Surrogate-model predictions for known or invented materials (not simulated directly)

crystal  space group  theory  shear modulus [GPa]
rhombohedral ZnLa5Si3  R-3, #148  ML-DFT-r2SCAN  24
tetragonal Sn15Cu2Mg3Sr15  P4/mmm, #123  ML-DFT-r2SCAN  23